These calculated values have been blurred a little, so none is exact

approximate HSE06 gives a nearest-neighbor Ge_Si–V_Si pair in β-silicon nitride [P6_3/m, No. 176] (remark: Ge_Si–v_Si(-4) may not be converged; Ge_Si–v_Si can rearrange into a lower defect; v_Si(-4) may not be converged; v_Si can rearrange into a lower defect) a binding energy (positive if they attract) (Ge_Si(0) + v_Si(-4) → Ge_Si–v_Si(-4)) of 0.25 eV. approximate HSE06 gives a nearest-neighbor Ti_Ga–V_Ga pair in monoclinic gallium(III) oxide (remark: the host may rearrange around v_Ga(-2); v_Ga can rearrange into a lower defect) a binding energy (positive if they attract) (Fermi level at mid-gap) of 1.43 eV. approximate HSE06 gives a nearest-neighbor Ga_As–Te_As pair in zinc-blende gallium(III) arsenide a binding energy (positive if they attract) (between neutral defects) of 1.45 eV. approximate HSE06 predicts that a vacancy of Ge next to a vacancy of Ge in diamond-cubic Ge [Fd-3m] has a binding energy (positive if they attract) (Fermi level at mid-gap) of 1.51 eV.